Estimated by a model fitted to DFT

ML-estimated r²SCAN+rVV10 predicts that cubic TiC(100) deposited on fcc Co(100) has an ideal work of separation of 3.52 J m⁻².

ML-estimated r²SCAN+rVV10 gives cubic Si(100) deposited on trigonal Nd2O2Se(01-11) an ideal work of separation of 1.28 J m⁻².

ML-estimated r²SCAN+rVV10 predicts that the Ce(111)/TiSi2(010) (C49 type) interface (remark: this method has passed no lab check, and failed one on pairs that react) has an ideal work of separation of 2.75 J m⁻².

ML-estimated r²SCAN+rVV10 predicts that P63mc ZnO(10-10) on 4H SiC(11-20) has an ideal work of separation of 2.56 J m⁻².

ML-estimated r²SCAN+rVV10 gives trigonal HfS2(0001) deposited on orthorhombic CaCl2(010) an ideal work of separation of 0.17 J m⁻².

ML-estimated r²SCAN+rVV10 predicts that fcc Rh(100) deposited on trigonal CdAs2O6(10-12) (remark: this method failed a lab check: work of separation) has an ideal work of separation of 1.8 J m⁻².

ML-estimated r²SCAN+rVV10 predicts that orthorhombic CaAg(111) deposited on trigonal SiTe2(01-11) has an ideal work of separation of 1.48 J m⁻².

ML-estimated r²SCAN+rVV10 predicts that Pm-3m YAg(110) on Fm-3m SrF2(111) (remark: this method failed a lab check: work of separation) has an ideal work of separation of 0.88 J m⁻².